Surrogate-model predictions

Compound  Symmetry  Case  Method  Remark  Result
monoclinic HfO2  P21/c  B on Hf's site next to interstitial O  ML-estimated hybrid DFT (HSE06)  -  association energy for (B_Hf–Oᵢ) (q = 0) from B_Hf (q = 0) + Oᵢ (q = 0) (isolated defects minus complex) 1.45 eV
4H-SiC  -  (Be_Si–Nᵢ) defect complex  surrogate hybrid DFT (HSE06)  -  association energy for neutral pair from neutral constituents (isolated defects minus complex) 3.46 eV
GaAs  -  diffusion of interstitial O, 2- charge state  ML-predicted DFT (r2SCAN)  -  migration barrier 1.86 eV
bixbyite In₂O₃  Ia-3, #206  (Br_O–N_O) defect complex  ML-hybrid DFT (HSE06)  -  association energy for (Br_O–N_O) (q = 0) from Br_O (q = +1) + N_O (q = -1) (isolated defects minus complex) 0.63 eV
C54 TiSi₂  Fddd, #70  diffusion of the Fe_Ti-Va_Ti complex  ML-predicted DFT (r2SCAN)  -  migration barrier 4.23 eV
alpha-quartz SiO₂  P3₂21, #154  (Beᵢ–Cuᵢ) defect complex  ML-predicted hybrid DFT (HSE06)  -  association energy for neutral pair from neutral constituents (isolated defects minus complex) 1.27 eV
alpha-Al2O3  R-3c  Ga on Al's site next to interstitial Li  ML-hybrid DFT (HSE06)  -  association energy for (Ga_Al–Liᵢ) (q = -1) from Ga_Al (q = -2) + Liᵢ (q = +1) (isolated defects minus complex) 1.77 eV
beta-Ga₂O₃  -  (Lu_Ga–S_O) defect complex  ML-hybrid DFT (HSE06)  shallow levels aren't counted  (2+/4+) defect level below the bottom of the conduction band 2.96 eV
Si  -  (Clᵢ–Liᵢ) defect complex  ML-predicted hybrid DFT (HSE06)  shallow levels aren't counted  (0/+) defect level above the top of the valence band 0.82 eV
tetragonal ZrO₂  P4₂/nmc, #137  diffusion of interstitial La, 3+ charge state  ML-predicted hybrid DFT (HSE06)  -  migration barrier 2.92 eV
bixbyite Y₂O₃  Ia-3, #206  diffusion of the W_Y-Va_Y complex, 2- charge state  surrogate DFT (r2SCAN)  -  migration barrier 3.29 eV
α-SnO  P4/nmm  N on O's site next to Si on O's site  estimated hybrid DFT (HSE06)  -  association energy for (N_O–Si_O) (q = +3) from N_O (q = -1) + Si_O (q = +4) (isolated defects minus complex) 1.97 eV